Task: estimate the ML-r²SCAN+rVV10 with HSE06 band edges result for P-62m Pd2Si(10-10) on R-3m RbTbS2(10-14) (remark: this method failed a lab check; 4f levels left out).
Answer: electron barrier 1.01 eV